Surrogate-model predictions (not first-principles results).

ML-r²SCAN on a learned potential's paths run on YPO4 in C2/m, Y migration by the vacancy mechanism, charge: 3, path: the easiest finished: migration barrier = 2.45 eV
ML-r2SCAN run on Ba3In3Sn2PO14 (01-11) in P321 finished: ionization energy = 5.32 eV
ML-r²SCAN+D3 run on non-crystalline AsTeSe (atomic ratio As:Te:Se = 23:65:12) (remark: a learned potential made the glass) finished: formation energy = 0.10 eV/atom
ML-r2SCAN run on La2MnZn5Fe2Pd14 in P4/mmm finished: bulk modulus = 137 GPa